Estimated by a model fitted to DFT

Within ML-r²SCAN+rVV10, AgMg(110) on Si2N2O(110) (sinoite structure) (remark: this method failed its lab check) is found to have a work of separation of 1.9 J/m².
Within ML-r²SCAN+rVV10, I41md TaP(001) on R-3c IrF3(10-14) (remark: this method failed a lab check: work of separation) is found to have a work of separation of 4.5 J/m².
TmTl (100) grown on CaMg2As2 (0001) was studied in ML-r²SCAN+rVV10 (remark: this method failed a lab check: work of separation), where its work of separation equals 1.5 J/m².
YRh2 (110) grown on LiC (011) was studied in ML-r²SCAN+rVV10 (remark: this method failed a lab check: work of separation), where its work of separation equals 2.1 J/m².
TiAlN2 (001) [rock salt (100)] grown on AgIn5Se8 (001) was studied in ML-r²SCAN+rVV10 (remark: this method failed a lab check: work of separation), where its work of separation equals 1.2 J/m².
LaZn (100) grown on ZrN (100) was studied in ML-r²SCAN+rVV10, where its work of separation equals 2.1 J/m².
Within ML-r²SCAN+rVV10, TiAl3 (112) grown on Gd2BiO2 (101) is found to have a work of separation of 1.3 J/m².
Within ML-r²SCAN+rVV10, AgAlTe2 (110) grown on Li2CeP2 (0001) is found to have a work of separation of 0.4 J/m².
I4/mmm TiGa3(101) on P2/c ScNbO4(010) was studied in ML-r²SCAN+rVV10 (remark: this method failed a lab check: work of separation), where its work of separation equals 1 J/m².
Within ML-r²SCAN+rVV10, BaAg5 (11-21) grown on Re (10-11) is found to have a work of separation of 2.7 J/m².
Within ML-r²SCAN+rVV10, CsCuO (100) grown on MgTa2O6 (101) is found to have a work of separation of 1.1 J/m².
Within ML-r²SCAN+rVV10, P4/mmm FePd(101) on I4/mmm WSi2(110) is found to have a work of separation of 3.8 J/m².
Hf2Ge (112) grown on Cu3Sn (100) was studied in ML-r²SCAN+rVV10, where its work of separation equals 2.9 J/m².
Pm-3m HoRh(110) on P63/mmc Tl(10-10) was studied in ML-r²SCAN+rVV10, where its work of separation equals 1.7 J/m².
P63/mcm Zr5Si3(10-10) on Pm-3m Ca3PN(110) was studied in ML-r²SCAN+rVV10 (remark: this method failed a lab check: work of separation), where its work of separation equals 1.5 J/m².
Within ML-r²SCAN+rVV10, PdAs2 (111) grown on hexagonal CdS (0001)B (remark: this method failed a lab check: work of separation) is found to have a work of separation of 1.3 J/m².
Within ML-r²SCAN+rVV10, P42/mnm CoGa3(001) on R-3c Zr3O(11-23) is found to have a work of separation of 3.4 J/m².
Pnma PdSi(101) on Pnma BaH2(001) was studied in ML-r²SCAN+rVV10 (remark: this method failed a lab check: work of separation), where its work of separation equals 1.2 J/m².
Within ML-r²SCAN+rVV10, Hf3Al3C5 (0001) grown on CdSnAs2 (110) (remark: this method failed a lab check: work of separation) is found to have a work of separation of 1.9 J/m².
Within ML-r²SCAN+rVV10, the interface between CuZn (110) and B-terminated aluminium diboride-structured MgB2 (0001) (remark: this method has passed no lab check, and failed one on pairs that react) is found to have a work of separation of 3.5 J/m².
Within ML-r²SCAN+rVV10, PtCoO2 (11-20) grown on Ti2O (10-10) is found to have a work of separation of 5 J/m².
Within ML-r²SCAN+rVV10, Pd5B2 (100) grown on YOF (0001) (remark: this method failed a lab check: work of separation) is found to have a work of separation of 0.6 J/m².
HfS2 (0001) grown on Rb2Se (111) was studied in ML-r²SCAN+rVV10, where its work of separation equals 0.3 J/m².
HoRh (100) grown on ZrSe2 (0001) was studied in ML-r²SCAN+rVV10 (remark: this method failed a lab check: work of separation), where its work of separation equals 1.9 J/m².